Surrogate-model predictions

formula & case & method & remark & transition level above valence band (+3/+1) [eV] \\
\hline
monoclinic HfO2 & Ti at a site normally held by Hf next to the As_O substitutional defect & ML-estimated HSE06 & shallow levels aren't counted & 2.33 \\